Estimated by a model fitted to DFT

We ran ML-estimated HSE06 on a complex of Se in place of one O atom and interstitial Ga in monoclinic Ga2O3 and found that its binding energy (positive if they attract) (Se_O(0) + Ga_i(+3) → Se_O–Ga_i(+3)) is 0.37 eV. When one Cu atom in place of a host Hf atom as a nearest neighbour of one Nb atom in place of a host Hf atom in monoclinic HfO2 is calculated with ML-estimated HSE06, the neutral binding energy is 3.3 eV.